Estimates for ideal, clean interfaces

compound; theory; remark; work of separation [J/m²]
I-42d CuAlSe2 (101)/C2/c Nb2O5 (111) interface; ML-estimated r2SCAN+rVV10; -; 0.5
P21/m TaSe3 (001)/Pna21 CdP2 (010) interface; ML-estimated r2SCAN+rVV10; this method failed a lab check: work of separation; 0.62
I4/mmm Pt2Si (101)/Fm-3m ScAs (100) interface; ML-estimated r2SCAN+rVV10; -; 1.81
Pm-3m Pd3Sn (110)/C2/c Cu6Sn5 (100) interface; ML-estimated r2SCAN+rVV10; -; 2.75
P6/mmm ScB2 (11-20)/Pnma Ca2GeO4 (100) interface; ML-estimated r2SCAN+rVV10; this method failed a lab check: work of separation; 1.59
P63/mmc Ho (0001)/I41md TaAs (101) interface; ML-estimated r2SCAN+rVV10; -; 3.75
P4/mbm Nb3B2 (100)/R-3 Y6WO12 (01-12) interface; ML-estimated r2SCAN+rVV10; this method failed a lab check: work of separation; 2.47
AgMg(110) on ZrO2(001) (baddeleyite structure); ML-estimated r2SCAN+rVV10; this method failed a lab check: a work of adhesion's change between two substrates; 1.16
P63/mmc Mg (10-11)/Pnma Co2Si (001) interface; ML-estimated r2SCAN+rVV10; -; 2.62
F-43m YNiSb (100)/P42/mnm ZnF2 (110) interface; ML-estimated r2SCAN+rVV10; -; 1.15
Cmcm TiSi2 (001)/R-3m PtTe (0001) interface; ML-estimated r2SCAN+rVV10; -; 1.01
P21/m TaS3(10-2) on I4/mcm Hf2Si(001); ML-estimated r2SCAN+rVV10; -; 2.96
Fm-3m Ir (110)/R-3c LaCuO3 (10-14) interface; ML-estimated r2SCAN+rVV10; -; 3.18
Fm-3m Ag(100) on Fd-3m YIr2(110); ML-estimated r2SCAN+rVV10; -; 2.58
C2/m NbAs2 (20-1)/P4/nmm LaOF (101) interface; ML-estimated r2SCAN+rVV10; this method failed a lab check: work of separation; 0.8
P6/mmm BaAg5 (10-10)/P6/mmm VB2 (10-12) interface; ML-estimated r2SCAN+rVV10; -; 2.5
P4/mmm MnIr (112)/I4/mcm Zr2Ni (101) interface; ML-estimated r2SCAN+rVV10; -; 4.35
P4/mmm CuAu (001)/P42/mnm MgSb2O6 (100) interface; ML-estimated r2SCAN+rVV10; this method failed a lab check: work of separation; 1.9
P-3m1 PtSe2 (0001)/P21/c MoO2 (010) interface; ML-estimated r2SCAN+rVV10; -; 0.31
Pnma Ru2Si (001)/Fm-3m NdN (100) interface; ML-estimated r2SCAN+rVV10; this method failed a lab check: work of separation; 2.34
Pm-3m CuAu3 (100)/I-42d CuInSe2 (101) interface; ML-estimated r2SCAN+rVV10; this method failed a lab check: work of separation; 1.39
P63/mmc La(0001) on Amm2 BaTiO3(010); ML-estimated r2SCAN+rVV10; this method failed a lab check: work of separation; 1.88
Pm-3m TiRu(110) on R-3m NaScO2(10-14); ML-estimated r2SCAN+rVV10; this method failed a lab check: work of separation; 1.41
Y (0001)/rutile-type SiO2 (110) interface; ML-estimated r2SCAN+rVV10; this method failed a lab check: a work of adhesion's change between two substrates; 2.08